Machine-learning estimates, not calculations

Crystal; Symmetry; Case; Theory; Migration barrier [eV]
wurtzite aluminum nitride; P63mc; Te hopping between interstitial positions, net charge 0; ML-r²SCAN; 1.42
diamond-cubic silicon; Fd-3m; W hopping between interstitial positions, net charge 0; ML-r²SCAN; 1.95
rutile titanium dioxide; P42/mnm; diffusion of the Mo_{Ti}-V_{Ti} complex, doubly negative; ML-estimated HSE; 2.31
ZrO2; P42/nmc; Se migration by the vacancy mechanism, tetragonal, on O's site, paired with a vacancy of O, charge +2; ML-estimated r²SCAN; 1.84
polar orthorhombic hafnium oxide; Pca21; P hopping between interstitial positions, triply positive; surrogate r²SCAN; 1.82
garnet YAG; Ia-3d; Ga hopping between interstitial positions, singly positive; ML-estimated r²SCAN; 0.67
β-gallium oxide; C2/m; diffusion of the Re_{Ga}-V_{Ga} complex, singly positive; estimated HSE; 3.12
bixbyite scandium oxide; Ia-3; vanadium hopping between interstitial positions, net charge +5; surrogate HSE; 2.05
zinc-blende gallium antimonide; F-43m; Hf hopping between interstitial positions, doubly positive; ML-r²SCAN; 1.56
corundum alumina; R-3c; Zr hopping between interstitial positions, net charge 0; ML-estimated HSE; 2.3
BN; F-43m; Se migration by the interstitial mechanism, zinc-blende, charge 0; ML-r²SCAN; 1.64
rhombohedral lithium tantalate; R3c; Sc hopping between interstitial positions, singly positive; surrogate HSE; 1.64
zinc-blende boron arsenide; F-43m; N hopping between interstitial positions, net charge 0; ML-estimated r²SCAN; 1.5
4H-silicon carbide; P63mc; Ta hopping between interstitial positions, doubly positive; surrogate r²SCAN; 2.17
diamond-cubic germanium; Fd-3m; diffusion of the Ni_{Ge}-V_{Ge} complex, doubly positive; ML-HSE; 1.32
diamond-cubic carbon; Fd-3m; diffusion of the Ga_{C}-V_{C} complex, singly negative; ML-predicted r²SCAN; 8.92